Task: estimate the ML-r2SCAN shifted to the HSE06 gap result for KNa3Li8La4As8 (space group Pccm).
Answer: theoretical maximum power conversion efficiency of a 0.5 μm thick solar cell from direct absorption 23.2 %

Task: estimate the ML-r2SCAN+rVV10 shifted to the HSE06 gap result for barium fluorobromide (space group P4/nmm).
Answer: theoretical maximum power conversion efficiency of a 0.5 μm thick solar cell from direct absorption 0.0 %

Task: estimate the ML-r2SCAN+U shifted to the HSE06 gap result for Rb3Mo2O8 (space group C2/m).
Answer: theoretical maximum power conversion efficiency of a 0.5 μm thick solar cell from direct absorption 4.5 %

Task: estimate the ML-r2SCAN+rVV10 shifted to the HSE06 gap result for Sc2In4O3F9 (space group C2/m).
Answer: theoretical maximum power conversion efficiency of a 0.5 μm thick solar cell from direct absorption 7.6 %

Task: estimate the ML-r2SCAN shifted to the HSE06 gap result for Sr₃YAlO₆ (space group P2₁/c).
Answer: theoretical maximum power conversion efficiency of a 0.5 μm thick solar cell from direct absorption 0.0 %

Q: What does ML-r2SCAN+rVV10 shifted to the HSE06 gap give for Hg₃H₁₀N₁₀Y₂ (space group P1̄)?
A: The theoretical maximum power conversion efficiency of a 0.5 μm thick solar cell from direct absorption is 2.6 %.

Q: What does ML-r2SCAN shifted to the HSE06 gap give for PbSb2F6 (space group C2/c)?
A: The theoretical maximum power conversion efficiency of a 0.5 μm thick solar cell from direct absorption is 0.1 %.

Task: estimate the ML-r2SCAN shifted to the HSE06 gap+SOC result for Re₂NS₂Cl₁₁ (space group C2/c).
Answer: theoretical maximum power conversion efficiency of a 0.5 μm thick solar cell from direct absorption 17.5 %

Q: What does ML-r2SCAN+rVV10 shifted to the HSE06 gap give for Fr₃NaLuRuCl₁₂ (space group Fm3̄m)?
A: The theoretical maximum power conversion efficiency of a 0.5 μm thick solar cell from direct absorption is 24.0 %.

Task: estimate the ML-r2SCAN shifted to the HSE06 gap+SOC result for C₈H₆MoO₃ (space group P2₁/c).
Answer: theoretical maximum power conversion efficiency of a 0.5 μm thick solar cell from direct absorption 5.0 %

Q: What does ML-r2SCAN+rVV10 shifted to the HSE06 gap give for Rb₄RhS₄ (space group P4₂/nmc)?
A: The theoretical maximum power conversion efficiency of a 0.5 μm thick solar cell from direct absorption is 24.9 %.

Task: estimate the ML-r2SCAN shifted to the HSE06 gap result for Na₆HfZrF₁₄ (space group Cm).
Answer: theoretical maximum power conversion efficiency of a 0.5 μm thick solar cell from direct absorption 0.0 %

Task: estimate the ML-r2SCAN shifted to the HSE06 gap result for Li₄CaP₂ (space group R3̄m).
Answer: theoretical maximum power conversion efficiency of a 0.5 μm thick solar cell from direct absorption 3.9 %

Task: estimate the ML-r2SCAN+rVV10 shifted to the HSE06 gap result for CsRbRa2Cl6 (space group P31m).
Answer: theoretical maximum power conversion efficiency of a 0.5 μm thick solar cell from direct absorption 0.0 %

Q: What does ML-r2SCAN+rVV10 shifted to the HSE06 gap give for SrH₂Cl₄ (space group Fddd)?
A: The theoretical maximum power conversion efficiency of a 0.5 μm thick solar cell from direct absorption is 0.0 %.

Q: What does ML-r2SCAN shifted to the HSE06 gap give for Ag₃Li₃Sc₂F₁₂ (space group P4₁)?
A: The theoretical maximum power conversion efficiency of a 0.5 μm thick solar cell from direct absorption is 0.0 %.